Surrogate-model predictions

monoclinic HfO2 (P21/c), nearest-neighbor pair of an extra, interstitial H atom and an Ag_Hf substitution / ML-estimated HSE06 / binding energy (positive if they attract) (Ag_Hf(0) + H_i(+1) → Ag_Hf–H_i(+1)) 0.54 eV